Estimates for ideal, clean interfaces

We ran estimated r2SCAN+rVV10 on platinum diphosphide (110)/barium magnesium fluoride (010) and found that its work of separation is 0.48 J/m².

We ran estimated r2SCAN+rVV10 on tantalum hemicarbide (01-11)/cuprous oxide (110) (remark: this method failed a lab check: work of separation) and found that its work of separation is 2.93 J/m².

When Nb2B3(010)/titanium silicon carbide (0001) is calculated with estimated r2SCAN+rVV10, the work of separation is 4.4 J/m².

When indium(101)/silver zinc tin sulfide (103) is calculated with estimated r2SCAN+rVV10 (remark: this method failed a lab check: work of separation), the work of separation is 0.93 J/m².